Values estimated by a neural network for materials that may not exist (not first-principles results).

formula & symmetry & theory & result \\
\hline
ErCo2B2C & I4/mmm & ML-DFT-r2SCAN & unscreened Drude plasma energy 3.06 eV \\
rhombohedral vanadium oxide V$_{4}$O$_{10}$ & R3c, No. 161 & ML-r2SCAN+rVV10 & electron eff. mass (ab plane) 1.78 m_e \\